# ML estimates for materials that may not exist (not first-principles results)

[ML-r2SCAN meta-GGA] ZrO(SO4) in C2/c: electron-polaron mass m_pol = 9.3 m_0